compound & space group & functional & absorption coefficient at 589 nm from direct transitions [per μm] \\
\hline
C15H17SrN5O & Pm & ML-r2SCAN+rVV10 shifted to the HSE06 gap & 0.0 \\
Si13H13F2NO5 & P-1 & ML-r2SCAN+rVV10 shifted to the HSE06 gap & 0.0 \\
Cu2CaGeTe3S & Cm & ML-r2SCAN+rVV10 shifted to the HSE06 gap & 18.2 \\
Ca5SeS4 & Immm & ML-r2SCAN+rVV10 shifted to the HSE06 gap & 0.0 \\
RbK3Br4 & Cmmm & ML-r2SCAN+rVV10 shifted to the HSE06 gap & 0.0 \\
Li6FeI8 & I4/mmm & ML-r2SCAN+U shifted to the HSE06 gap & 0.0 \\
Sr3MgTiWO9 & P63mc & ML-r2SCAN shifted to the HSE06 gap & 0.0 \\
In2SiF6 & P63mc & ML-r2SCAN shifted to the HSE06 gap & 0.0 \\
H3Bi2SbS6 & C2/m & ML-r2SCAN+rVV10 shifted to the HSE06 gap & 0.6 \\
Pb4SeS3O16 & P21/c & ML-r2SCAN shifted to the HSE06 gap & 0.0 \\
PaOCl3 & C2/m & ML-r2SCAN+rVV10 shifted to the HSE06 gap & 0.0 \\
YHfTlZnO7 & I41/amd & ML-r2SCAN shifted to the HSE06 gap & 0.0 \\
Rb12PaP3Se16 & P-1 & ML-r2SCAN+rVV10 shifted to the HSE06 gap & 0.0 \\
Cs2Al2O3F2 & C2/m & ML-r2SCAN shifted to the HSE06 gap & 0.0 \\
H11C9N2O3 & P1 & ML-r2SCAN shifted to the HSE06 gap & 0.0 \\
Mg2HgSe3 & Fdd2 & ML-r2SCAN shifted to the HSE06 gap & 1.0 \\